* SrPt₂Sb₂ (001) [P4/nmm, No. 129]: ML-RPBE adsorption energy of atomic carbon at the GGA-RPBE level 3.85 eV
* Cu3NiO6 [Cmmm], (151) surface: ML-DFT (r2SCAN) energy of adsorption of OH (r²SCAN meta-GGA) 0.90 eV
* SrPd₂In₅ (103) [Immm, No. 71]: ML-RPBE ΔE_OH* (RPBE) -0.53 eV
* HfSi₂P₄ (112̄0) [R3m, No. 160]: an ML model of the study of adsorption in HSE06+D4 (starting from r²SCAN's structures) HSE06-D4 Ead of H -0.64 eV
* ZrMnO₄ (111̄) [P2₁/c, No. 14]: ML-BEEF-vdW, on RPBE's structures E_ads(H) from BEEF-vdW -1.82 eV
* PrTi₅VZnRh₇ (011) [P2₁/m, No. 11]: an ML model of the study of adsorption in HSE06 (starting from r²SCAN's structures) HSE06 adsorption energy of NH₃ -1.13 eV
* CoCuH [P4/mmm], (001) surface: an ML model of the study of adsorption in HSE06 (starting from r²SCAN's structures) ΔE_H* (HSE06) -0.30 eV
* TiZr₃C₄ (100) [Pm3̄m, No. 221]: ML-RPBE adsorption energy of atomic hydrogen at the GGA-RPBE level -0.55 eV